Surrogate-model predictions

[estimated r²SCAN+rVV10] gold (111)/aluminium diboride-structured yttrium diboride (10−11) interface (remark: this method has passed no lab check, and failed one on pairs that react): work of separation = 2.6 J/m²
[estimated r²SCAN+rVV10] Ta(110) on MoO2(100) (tugarinovite structure) (remark: this method has passed no lab check, and failed one on pairs that react): work of separation = 3.4 J/m²
[estimated r²SCAN+rVV10] orthorhombic germanium selenide (100)/half-Heusler HoNiSb (110) stack: work of separation = 1.1 J/m²
[estimated r²SCAN+rVV10] orthorhombic Ag3Sn (001)/orthorhombic Pd3S (111) stack: work of separation = 2.4 J/m²